glassy Ge0.35Te0.34Se0.31 by ML-r²SCAN+rVV10 (remark: a learned potential made the glass) => density 4.89 g/cm³
CaPtSi4 in Cmcm by ML-r²SCAN+rVV10 => bulk modulus 108 GPa
Pd4Sb in P-1 by ML-r²SCAN => plasma frequency 4.76 eV
tetragonal Zn3P2 (001) deposited on ferroelectric orthorhombic ZrO2 (210) by ML-r²SCAN+rVV10 with HSE06 band edges => valence offset (film less substrate) 4.05 eV
Sc2Mg3Zr3 in Amm2, Sc and Zr on each other's sites, charge: 0 by ML-r²SCAN => energy to exchange two nearby atoms -0.02 eV
glassy Si0.22Te0.29Se0.49 by ML-r²SCAN+D3 (remark: a learned potential made the glass) => estimated gap without tail states 1.55 eV
AgScO2 in R-3m, Mg on Sc's site by ML-r²SCAN with HSE06 band edges (remark: further charges may be stable) => transition level above valence band (0/-1) 0.31 eV
C20H18Br4Cl2I2N2Te2 in P-1 by ML-r²SCAN+rVV10 => hole mass 4.5 m_e
Fe6IrMn2Mo4Rh3 in Imm2 by ML-r²SCAN => plasma frequency 2.62 eV
cubic CdTe (110)/fcc Ni (111) by ML-r²SCAN+rVV10 (remark: this method failed a lab check) => work of separation 1.67 J/m²
amorphous La71Hf16Zr13 oxide by ML-r²SCAN (remark: a learned potential made the glass) => static dielectric constant 25.2
AgBiO2 in P21/c by ML-G0W0 with spin-orbit coupling => estimated band gap 2.64 eV
Al3FeGa3LuO12 in P2/m, (001)-oriented surface by ML-r²SCAN => surface energy 1.17 J/m2
KMg2Se4Y in P-3m1 by ML-r²SCAN+rVV10 => shear modulus 25.2 GPa
LiMnNiO6Ru in Pm by ML-r²SCAN+U => mean electron effective mass 2.43 m_e
hexagonal perovskite Ba5O15Ta4, La substitutional on Ba (La(Ba)), in the growth that favours it most by ML-r²SCAN with HSE06 band edges (remark: further charges may be stable) => formation energy with Fermi level in mid gap -1.64 eV
Al5Co2 in R-3m, migration of the Al vacancy, path: the easiest by ML-r²SCAN on a learned potential's paths => migration barrier 0.47 eV
CCuLa2Ni in C2/m, (11-1)-oriented surface by ML-r²SCAN => work function 2.58 eV
Bi2SbSe4 in C2/m by ML-r²SCAN+rVV10 => formation energy -0.28 eV/atom
interface between NiAl (110) and bixbyite-structured In2O3 (110) by ML-r²SCAN+rVV10 with HSE06 band edges => electron barrier -0.34 eV
F2FrH in I4/mcm, Cl substitutional on H (Cl(H)) by ML-r²SCAN with HSE06 band edges (remark: further charges may be stable) => transition level above valence band (+1/0) 2.27 eV
AlGeKO4 in C2/m by ML-r²SCAN => static dielectric constant 6.44
Al8Au8Pd6Y39Zr9 in I-4 by ML-r²SCAN => bulk modulus 68 GPa
Ge4O9Sr in Cc by ML-HSE => electronic permittivity 3.11